# Predictions of a model fitted to DFT for possibly hypothetical materials (not calculations)

Al<sub>0.4375</sub>Ga<sub>0.5625</sub>As<sub>0.9375</sub>Sb<sub>0.0625</sub>/In<sub>0.3125</sub>Al<sub>0.5</sub>Ga<sub>0.1875</sub>P heterojunction, (001) orientation, at the in-plane lattice constant of GaAs; ML-HSE06 + SOC (remark: this method failed a lab check); valence band offset E<sub>v</sub>(Al<sub>0.4375</sub>Ga<sub>0.5625</sub>As<sub>0.9375</sub>Sb<sub>0.0625</sub>) − E<sub>v</sub>(In<sub>0.3125</sub>Al<sub>0.5</sub>Ga<sub>0.1875</sub>P): 0.6 eV